Compound; Space group; Case; Theory; Result
Al20Si4P15; Pmma; -; ML-DFT (r2SCAN); predicted band gap 0.00 eV
Ti2Si6Cu; C2/m; -; ML-DFT (r2SCAN); predicted band gap 0.00 eV
CdK2Rb2Sb2; R-3m; -; ML-r2SCAN+rVV10; hole mass 2.39 m_e
STa3B5; P-6m2; (10-11) surface; ML-DFT (r2SCAN); surface energy 1.90 J/m²